Approximate values from a learned model

| crystal | space group | method | remark | highest phonon wavenumber at q = 0 (without LO–TO splitting) [cm⁻¹] |
|---|---|---|---|---|
| Ba1 Co1 F5 | No. 15 | ML-r²SCAN+U | without LO-TO splitting | 580 |
| Li5 Sb1 Se1 | No. 8 | ML-r2SCAN | without LO-TO splitting | 418 |
| Rb2 Se4 Sr1 Zn2 | No. 12 | ML-r²SCAN+rVV10 | without LO-TO splitting | 240 |
| calcium chromate(VI) | No. 88 | ML-r2SCAN | without LO-TO splitting | 951 |
| Bi1 Ga1 Sc3 | No. 127 | ML-r2SCAN | without LO-TO splitting | 267 |
| Cd1 H5 Rb3 | No. 140 | ML-r2SCAN | without LO-TO splitting | 1503 |
| InCu2Ag2B2F13 | R-3 | ML-r2SCAN | without LO-TO splitting | 991 |
| Co3Sn4Pt3 | P42/mnm | ML-r2SCAN | without LO-TO splitting | 237 |